Cd11BiS8ClO4 (space group P212121) by ML-DFT (r2SCAN) -> electron effective mass m* 0.27 m₀
S₈ThZr₃ (space group P4/n) by ML-DFT (r2SCAN) -> electron effective mass m* 0.9 m₀
Rb3CdZn2F9 (space group P-3m1) by ML-DFT (r2SCAN) -> electron effective mass m* 0.5 m₀
Cs2Li3LuCdBr10 (space group C2) by ML-r2SCAN+rVV10 -> electron effective mass m* 0.6 m₀